Learned estimates of DFT results for materials that may not exist (not calculations)

With ML-r2SCAN, we obtain for RuNbZr (Amm2) a rms Fermi velocity of 3.22 ×10⁵ m/s. With ML-r2SCAN, we obtain for Ir6Ga7 (P2_1/m) a rms Fermi velocity of 4.87 ×10⁵ m/s. With ML-r2SCAN, we obtain for Rh2La2O7 (Fd-3m) a rms Fermi velocity of 1.61 ×10⁵ m/s. With ML-r2SCAN, we obtain for GaZn4Ni3Ba2 (P-4m2) a rms Fermi velocity of 4.59 ×10⁵ m/s. With ML-r²SCAN+rVV10, we obtain for In5Ta6La3Sr3 (Cmcm) a rms Fermi velocity of 2.51 ×10⁵ m/s. With ML-r2SCAN, we obtain for Hf4Ni5Ba2 (C2/m) a rms Fermi velocity of 2.85 ×10⁵ m/s. With ML-r2SCAN, we obtain for Sn2InMn3Ti4 (Pbcm) a rms Fermi velocity of 2.58 ×10⁵ m/s. Calculations on CaAlSi4Au9 (I4mm) with ML-r2SCAN yield a rms Fermi velocity of 6.44 ×10⁵ m/s.